Neither calculated nor measured, every value below is a machine-learned model's estimate of what the named method would find. Some random noise has been added.

Q: What is the ML-estimated r2SCAN work of separation after relaxation for a film of In(101) on rock salt-type NaF(001) with F at 0.67 monolayer coverage at the interface (remark: not checked against measurements)? A: about 0.25 J/m².
Based on ML-estimated r2SCAN+rVV10, the film-substrate work of separation (including relaxation, with the impurity remaining on the surface where it is more stable) for TiN(001) on molybdenum disilicide-type WSi2(001) with O at 0.40 monolayer coverage where the two meet (remark: this method has passed no lab check, and failed one on pairs that react) is estimated at 2.1 J/m².
[ML-estimated r2SCAN+rVV10] The relaxed separation work (lower of the values for leaving the impurity on the film or on the substrate) for Rh(111) on cubic perovskite-type KTaO3(110) with a sheet density of 5.9e14 F atoms per cm² trapped beneath the film (remark: this method failed a lab check: a work of adhesion's change between two substrates) is about 2.0 J/m2.
The ML-estimated r2SCAN result for the relaxed separation work (lower of the values for leaving the impurity on the film or on the substrate) of an interface holding a sheet density of 1.4e15 Ti atoms per cm² between Sn(100) and MoB2(10-14) (rhombohedral MoB2 structure) (remark: not checked against measurements) is 3.03 J/m².
Result for the Cu(111)/B-ended aluminium diboride-type HfB2(0001) junction incorporating 5.2 atoms of H per square nanometre (remark: not checked against measurements), ML-estimated r2SCAN level, relaxed separation work: 2.1 J/m2.
For Ce(001) on C40-type TaSi2(10-11) with an amount of Cl equivalent to 1/2 ML trapped beneath the film (remark: not checked against measurements), we find the ML-estimated r2SCAN work of separation (relaxed, with the impurity staying on whichever surface gives the lower energy) to be 2.1 J/m2.
